Estimates, from a fitted model

Columns: ML-estimated Debye temperature [kelvins]; ML-estimated modulus of elasticity [GPa]
LaAl4Ge2Rh, 372, 131
K4Zr3Se14, 192, 33.6
Sr0.92Ni4Sb8.55Mg3.45, 277, 97
Ti0.9Mo0.1, 316, 100
Tl0.99Pd0.01 (P63/mmc), 78.3, 14.6
TiGeIr2, 265, 203
Fe2SnRh, 309, 158
Zn2.94Tb0.06Sb2, 204, 50
Eu0.69La0.31Pd3, 240, 117
CaNiAs, 308, 100
BaCo2Ga9, 313, 114
Eu0.6Ca0.4Pd3B0.32, 243, 120
NbTiSb, 300, 147
MnPPt, 250, 136
SrNi3, 294, 109
Zr3Rh, 214, 69